Predictions of a model fitted to DFT for known or invented materials.

We ran ML-LDA on Cr2HfInK2Se8 in C2, #5 and found that its incompressibility is 33 GPa.